Surrogate-model predictions

estimated r2SCAN+rVV10 predicts that an orthorhombic SrZrO₃(001)/CsGeI₃(112̄0) stack has a work of separation of 0.9 J m-2. estimated r2SCAN+rVV10 gives a LaSF(101)/Ba₂ZrO₄(110) stack a work of separation of 1.1 J m-2. estimated r2SCAN+rVV10 predicts that a TbAs(100)/LaOF(100) stack (remark: this method failed a lab check: work of separation) has a work of separation of 0.8 J m-2. estimated r2SCAN+rVV10 gives a PdAs₂(111)/ZnTe(111)A stack (remark: this method failed a lab check: work of separation) a work of separation of 1.1 J m-2. estimated r2SCAN+rVV10 predicts that a MoP(0001)/BaCO₃(001) stack (remark: this method failed a lab check: work of separation) has a work of separation of 0.4 J m-2. estimated r2SCAN+rVV10 predicts that a K₂MgH₄(001)/Mg₂NF(001) stack has a work of separation of 0.8 J m-2. estimated r2SCAN+rVV10 gives a SnS₂(0001)/CsICl₂(011̄2) stack a work of separation of 0.1 J m-2. estimated r2SCAN+rVV10 gives P4/mmm NbRu(111) on Fm-3m K2Te(110) (remark: this method failed a lab check: work of separation) a work of separation of 1.2 J m-2. estimated r2SCAN+rVV10 gives a Zr₃Ge(100)/Si(100) stack (remark: this method failed a lab check: work of separation) a work of separation of 3.6 J m-2. estimated r2SCAN+rVV10 gives a Mo₂N(001)/ScSe(100) stack a work of separation of 1.7 J m-2. estimated r2SCAN+rVV10 predicts that a CuGaSe₂(110)/HfGeTe₄(010) stack has a work of separation of 0.3 J m-2. estimated r2SCAN+rVV10 predicts that a ZrSi₂(001)/RbTmS₂(101̄4) stack (remark: this method failed a lab check: work of separation) has a work of separation of 0.9 J m-2. estimated r2SCAN+rVV10 gives a PtGe₂(010)/MgBr₂(0001) stack (remark: this method failed a lab check: work of separation) a work of separation of 0.2 J m-2. estimated r2SCAN+rVV10 gives an ErMg(100)/PaAs(100) stack a work of separation of 2.3 J m-2. estimated r2SCAN+rVV10 predicts that a CoGa₃(001)/KN₃(001) stack (remark: this method failed a lab check: work of separation) has a work of separation of 0.8 J m-2. estimated r2SCAN+rVV10 predicts that an In(101)/CrGeTe₃(0001) stack (remark: this method failed a lab check: work of separation) has a work of separation of 0.4 J m-2. estimated r2SCAN+rVV10 predicts that a Mg(101̄0)/TiSe₂(0001) stack has a work of separation of 1.1 J m-2. estimated r2SCAN+rVV10 gives a CoPt(100)/AgInSe₂(110) stack (remark: this method failed a lab check: work of separation) a work of separation of 1.9 J m-2. estimated r2SCAN+rVV10 predicts that a Fe₂B(211)/PdCoO₂(0001) stack has a work of separation of 4.9 J m-2. estimated r2SCAN+rVV10 gives a CuAl₂(110)/YCu₅(112̄1) stack a work of separation of 2.8 J m-2. estimated r2SCAN+rVV10 gives a Nb₃B₂(110)/Sc₃InN(110) stack a work of separation of 3.1 J m-2. estimated r2SCAN+rVV10 predicts that a VB₂(101̄1)/TlErS₂(0001) stack (remark: this method failed a lab check: work of separation) has a work of separation of 0.5 J m-2. estimated r2SCAN+rVV10 gives a CuInSe₂(110)/PtP₂(110) stack a work of separation of 1.5 J m-2. estimated r2SCAN+rVV10 gives P63/mmc Ti2AlN(0001) on I4/mcm Nb5Si3(100) a work of separation of 4.4 J m-2. estimated r2SCAN+rVV10 predicts that a Co₂FeAl(100)/Th₂N₂Te(102) stack (remark: this method failed a lab check: work of separation) has a work of separation of 1.6 J m-2. estimated r2SCAN+rVV10 predicts that a Ru(101̄0)/Pd₄Se(100) stack has a work of separation of 4.2 J m-2. estimated r2SCAN+rVV10 predicts that a Cs₂O(0001)/HfSe₃(101̄) stack has a work of separation of 0.4 J m-2. estimated r2SCAN+rVV10 gives a Gd₂BiO₂(001)/AlSb(100) stack (remark: this method failed a lab check: work of separation) a work of separation of 2.1 J m-2. estimated r2SCAN+rVV10 predicts that a FeF₂(001)/SnO₂(100) stack has a work of separation of 1.2 J m-2. estimated r2SCAN+rVV10 gives a Pd(110)/Hf₅Si₃(101̄0) stack a work of separation of 5.4 J m-2. estimated r2SCAN+rVV10 predicts that a K₂PdCl₄(201)/BaZrO₃(110) stack has a work of separation of 0.4 J m-2. estimated r2SCAN+rVV10 predicts that a tetragonal MoO₂(100)/YTaO₄(010) stack (remark: this method failed a lab check: work of separation) has a work of separation of 0.9 J m-2.